Output of a DFT surrogate for possibly hypothetical materials.

formula  space group  case  functional  remark  result
BaGe7P12  R-3  -  ML-r²SCAN+rVV10, quasi-harmonic to first order  -  direction-averaged linear expansion coefficient αL(300 K) computed with the r2SCAN functional 8.1 10⁻⁶/K
Sc2Sn2Zn  Immm  -  ML-r2SCAN  -  ωp 3.51 eV
O2 Sb2 Se3 Sr2  C2/m, No. 12  -  ML-HSE06  -  high-frequency dielectric constant 9.6
Ba1 Cl4 Cu1  Cmc2_1, No. 36  -  ML-r2SCAN  -  clamped-ion permittivity ε∞ computed with the r2SCAN functional 4.04
a-W56N44  -  -  ML-r2SCAN  a learned potential made the glass; the modulus is about 15% above a fully relaxed glass's  E-modulus 228 GPa
H9 N1 O4 S1 Ti15  P-1, No. 2  -  ML-HSE06  -  estimated E_gap 0.00 eV
O4 Rb2 W1  Pnma, No. 62  -  ML-r²SCANh  -  low-frequency dielectric constant 6.27
a-WO3-MgO (molar ratio 52:48)  -  -  ML-r2SCAN  a learned potential made the glass  static dielectric constant 10.2
P6/mmm YB2(10-11) on Pa-3 PtAs2(110)  -  -  ML-r²SCAN+rVV10 with HSE06 band edges  this method failed a lab check  electron Schottky barrier 0.28 eV
As4 Ba2 O16 Pd1 Te1 Zn2 (11-1) surface  P2_1/c, No. 14  -  ML-r2SCAN  -  surface formation energy 0.58 J m-2
a-MgO-SiO2 (molar ratio 58:42)  -  -  ML-r2SCAN  a learned potential made the glass  formation energy per atom (ΔEf) -2.93 eV atom⁻¹
Ca6Tm3Nb2SbO18  Cc  -  ML-HSE06  -  high-frequency dielectric constant 3.83
Al1 Ba5 Mo2 O11 (120) surface  Pnma, No. 62  from the bulk band edges  ML-r2SCAN  -  VBM depth below vacuum 2.78 eV
CoSn2 contact on c-BN(110)  -  -  ML-r2SCAN  -  interface energy 3.41 J m-2
Bi1 Ta1 Ti2 (201) surface  P4/nmm, No. 129  -  ML-r²SCAN+rVV10  -  vacuum work function 4.01 eV
amorphous W50B31Ti19  -  -  ML-r2SCAN  a learned potential made the glass; the modulus is about 15% above a fully relaxed glass's  E-modulus 260 GPa
PbTixGe1−xO3 (x = 0.25)–NaSbO3 heterointerface (substrate: LaAlO3(001))  -  -  an ML model of a dielectric-dependent hybrid+SOC  this method failed a lab check  conduction-band offset (second layer minus the first layer) -0.74 eV
Li2 S4 Sr1 Ti1  I-42m, No. 121  Br-for-S substitution (BrS), optimal growth conditions for forming the defect  ML-r²SCAN+rVV10 with HSE06 band edges  further charges may be stable  formation energy (EF = Eg/2) 0.43 eV
N4 Na1 Re1 Sr2 (10-1) surface  P2_1/m, No. 11  from the bulk band edges  ML-HSE06  -  VBM depth below vacuum 3.37 eV
C10H16CdCl2O4S4  P-1, No. 2  -  ML-r²SCAN+rVV10  -  effective mass of electrons 6.2 mₑ
amorphous Sc2Sn2O7 on InGaAs2  -  -  ML-r²SCAN with hybrid band edges  a learned potential made the glass; this method failed a lab check  conduction band discontinuity (barrier for electrons) 1.00 eV
Gd1 Ge28 Li1 Se24 Te6 (112) surface  Pm, No. 6  -  ML-r2SCAN  -  surface formation energy 0.25 J m-2
a-HfO2-B2O3 (molar ratio 88.3:11.7)  -  -  ML-r2SCAN  a learned potential made the glass  static dielectric constant 16.1
Fe2 Gd1 La1 O6  Pm, No. 6  -  ML-r2SCAN  -  estimated E_gap 1.62 eV
Cd1 Pr1 Rb1 Te3  Cmcm, No. 63  -  ML-r2SCAN  -  clamped-ion permittivity ε∞ computed with the r2SCAN functional 6.24
RbNaThF6  P-3  -  ML-r2SCAN  -  high-frequency dielectric constant 2.19
Al1 Si3 Tm3  C2/m, No. 12  Al–Si antisite pair, charge: 0  ML-r2SCAN  -  ΔE for site exchange of a nearby atom pair 0.74 eV
β-(AlxGa1−x)2O3 (x = 0.375)–β-Al1.25In0.5Ga0.25O3 heterointerface (substrate: β-Al0.25In0.25Ga1.5O3(010))  -  -  an ML model of a dielectric-dependent hybrid+SOC  this method failed a lab check  conduction-band offset (second layer minus the first layer) -0.31 eV
Ru3 Sr4 (010) surface  C2/m, No. 12  -  ML-r2SCAN  -  vacuum work function 2.59 eV
Ca(OH)Cl  P63mc  -  ML-HSE06  -  high-frequency dielectric constant 2.69
Al4 Ni1 Sc5 (113) surface  P4/mmm, No. 123  -  ML-r2SCAN  -  surface formation energy 1.54 J m-2
Hf1 N3 Ta1  R-3, No. 148  -  ML-r2SCAN  -  rigidity modulus 116 GPa